According to ML-r²SCAN, the (111) facet of Sc<sub>2</sub>Rh<sub>5</sub>B<sub>4</sub> (space group #69) has a tensile surface stress averaged over directions of 1.5 N/m.
According to ML-r2SCAN+rVV10, the (100) surface of Ta2Se3 (space group C2/m) has a tensile surface stress averaged over directions of 0.3 N/m.
According to ML-r2SCAN+rVV10, the (010) facet of LiInSeS (space group #9) has a tensile surface stress averaged over directions of 0.1 N/m.
According to ML-r²SCAN, the (001) facet of RaP<sub>8</sub> (space group #2) has a tensile surface stress averaged over directions of 0.5 N/m.
At the ML-r²SCAN level, the (130) facet of Y<sub>3</sub>FeZr<sub>7</sub> (space group #63) shows a tensile surface stress averaged over directions of 1.0 N/m.
At the ML-r²SCAN level, the (10-10) facet of Ti<sub>5</sub>Ag<sub>3</sub> (space group #193) shows a tensile surface stress averaged over directions of 1.4 N/m.
According to ML-r²SCAN, the (100) facet of In<sub>3</sub>AlP<sub>4</sub> (space group #215) has a tensile surface stress averaged over directions of 0.2 N/m.
According to ML-r²SCAN, the (10-12) facet of S<sub>2</sub>GeC (space group #194) has a tensile surface stress averaged over directions of 0.0 N/m.